Estimates, from a fitted model

compound | ML-estimated hardness [HV]
Ge3V: 585
Sc2IrRh5B: 660
Cd3Hf: 191
Ru2B [I4/mcm]: 1172
Fe0.93Pd0.07As [Pnma, No. 62]: 672
Zr0.93Y0.07O1.926: 1247
Eu3Ga0.3Au0.7O6: 803
CrCoNiC [Fm-3m]: 780